## TlBSe3 (space group Cc)
ML-r²SCAN results
vibrational free energy at 298 K: -36 meV per atom

## β-hafnium nitride chloride
ML-r2SCAN+rVV10 results
vibrational free energy at 298 K: 24 meV per atom